A fitted model's guesses (not first-principles results).

a-Al₀.₅₆Pb₀.₂₂Nb₀.₂₂O₁.₆₁ by ML-r2SCAN+rVV10 (remark: a learned potential made the glass) -> energy of formation -2.80 eV per atom
Cs₂In₂Bi₂O in C2/m by ML-r2SCAN+rVV10 -> hole effective mass 0.58 m_e
AgCoO₂(0001) covered by PbZrO₃(100), coincidence cell 2 by ML-r2SCAN+rVV10 with HSE06 band edges -> band offset VBM(PbZrO₃) − VBM(AgCoO₂) -0.43 eV
a-Si₀.₂₇P₀.₁₁O₀.₁H₀.₅₂ (mass density 1.978 g cm⁻³) by ML-r2SCAN+rVV10 (remark: a learned potential made the glass) -> energy of formation -0.37 eV per atom
LiSiSe₂ in R3̄m, V_{Si}⁰, Si-rich growth conditions by ML-DFT (r2SCAN) -> formation energy 0.82 eV
a-B-H-C-N (27 at.% H, 11 at.% C and 9 at.% N, balance B, mass density 1.856 g cm⁻³) by ML-r2SCAN+rVV10 (remark: a learned potential made the glass) -> energy of formation -0.05 eV per atom
BeMn gate electrode on a-HfO₂ by ML-DFT (r2SCAN) (remark: a learned potential made the glass; this method failed a lab check) -> EWF 3.69 eV
Y₃NbIn₂Pd₂Ru₂ in P2₁/m by ML-DFT (r2SCAN) -> incompressibility 111 GPa
β-ditantalum nitride by ML-r2SCAN, quasi-harmonic to first order -> mean linear thermal expansion coefficient at 300 K from r2SCAN 5.1 ppm/°C
Ag(111) on Y2Si2O7(110) (thortveitite structure) by ML-r2SCAN+rVV10 with HSE06 band edges -> Ec − EF at the interface 2.71 eV
Ti₇WC₈ in Fm3̄m by ML-DFT (r2SCAN) -> plasma energy 4.47 eV
a-Sb₀.₂₃Te₀.₃₉Se₀.₃₈ by ML-r2SCAN+D3 (remark: a learned potential made the glass) -> predicted bandgap without tail states 0.94 eV